crystal, symmetry, functional, Poisson's coefficient ν
orthorhombic HfTiFe6Pd10Ru6, #71, ML-DFT-r2SCAN, 0.329